Formula	Method	Remark	Valence offset (film less substrate) [eV]
Pna21 CdP2(100) on P21/c TaON(100)	ML-r2SCAN+rVV10 with HSE06 band edges	-	2.02
RbTbSe2(10-11) on a TlBr(110) substrate	ML-r2SCAN+rVV10 with HSE06 band edges	4f levels left out	0.51
SrAl4O7(001) on a Ca3GeO(110) substrate	ML-r2SCAN+rVV10 with HSE06 band edges	-	-4.80
ZnSe(110) on a Mg2GeO4(110) substrate	ML-r2SCAN+rVV10 with HSE06 band edges	-	2.49
Fm-3m NaBr(100) on F-43m GaAs(100)	ML-r2SCAN+rVV10 with HSE06 band edges	-	-2.87
Th2N2Te(101) on a CaTe(100) substrate	ML-r2SCAN+rVV10 with HSE06 band edges	-	0.07
RbHoSe2(10-14) on a SiGe(110) substrate	ML-r2SCAN+rVV10 with HSE06 band edges	4f levels left out	-1.29
Sr3P4(110) on a GaAs(111)B substrate	ML-r2SCAN+rVV10 with HSE06 band edges	-	-0.60
CaMoO4(001) on a monoclinic HfO2(10-1) substrate	ML-r2SCAN+rVV10 with HSE06 band edges	-	-1.21
HfSiO4(101) on a KCl(100) substrate	ML-r2SCAN+rVV10 with HSE06 band edges	-	0.40
LaAsTe(101) on a RbLuO2(10-14) substrate, coincidence cell 3	ML-r2SCAN+rVV10 with HSE06 band edges	-	2.42
Th2N2Te(101) on a Bi2O2Se(101) substrate	ML-r2SCAN+rVV10 with HSE06 band edges	-	0.96
GaP(110) on a Ba4As2O(001) substrate	ML-r2SCAN+rVV10 with HSE06 band edges	-	-0.70
SrN6(001) on a Th3N4(0001) substrate	ML-r2SCAN+rVV10 with HSE06 band edges	-	-2.26
Sc2O3(100) on a BiTaO4(100) substrate	ML-r2SCAN+rVV10 with HSE06 band edges	-	-0.14
Pbcn AlTaO4(010) on P21/c LaTaO4(100)	ML-r2SCAN+rVV10 with HSE06 band edges	-	0.41
cubic PbTiO3(100) on a hexagonal Si3N4(10-10) substrate, coincidence cell 2	ML-r2SCAN+rVV10 with HSE06 band edges	-	-0.63
I4/mmm SnF4(001) on P63mc InN(11-20), fit 2	ML-r2SCAN+rVV10 with HSE06 band edges	-	-4.70
Ge(111) on a P(010) substrate	ML-r2SCAN+rVV10 with HSE06 band edges	-	-0.06
Ibam SiSe2(110) on F-43m BN(100)	ML-r2SCAN+rVV10 with HSE06 band edges	-	-0.25
Fm-3m Ba2MgWO6(111) on P63/mmc YSF(0001)	ML-r2SCAN+rVV10 with HSE06 band edges	-	-0.38
HgCdTe2(001) [zincblende (100)] on a ZrCoBi(110) substrate	ML-r2SCAN+rVV10 with HSE06 band edges	-	-0.32
InSe(0001) [P-6m2] on a t-ZrO2(101) substrate	ML-r2SCAN+rVV10 with HSE06 band edges	-	2.41
Na2S5(011) on a WSe2(0001) substrate	ML-r2SCAN+rVV10 with HSE06 band edges	-	-0.23
hexagonal BN(0001) on a RbBr(100) substrate	ML-r2SCAN+rVV10 with HSE06 band edges	-	-0.23
BeSiN2(010) on a BAs(100) substrate, coincidence cell 2	ML-r2SCAN+rVV10 with HSE06 band edges	-	-3.36
SrGa4O7(100) on a ZnSnSb2(101) substrate	ML-r2SCAN+rVV10 with HSE06 band edges	-	-3.09
MnTiO3(0001) on a BeSe(110) substrate	ML-r2SCAN+rVV10 with HSE06 band edges	-	0.68
NdNbO4(110) on a hexagonal MoS2(0001) substrate	ML-r2SCAN+rVV10 with HSE06 band edges	4f levels left out	-0.48
NaCl(100) on a hexagonal CuAlO2(10-10) substrate, coincidence cell 2	ML-r2SCAN+rVV10 with HSE06 band edges	-	-2.00
NbFeSb(110) on a SrCO3(001) substrate	ML-r2SCAN+rVV10 with HSE06 band edges	-	4.05
tetragonal PbTiO3(100) on a Mg3Sb2(0001) substrate	ML-r2SCAN+rVV10 with HSE06 band edges	-	-2.81